# Machine-learning estimates for materials that may not exist (not simulated directly)

We ran ML-r2SCAN+rVV10 on rhombohedral LuInGeCu [No. 160] and found that its bulk modulus K is 83 GPa.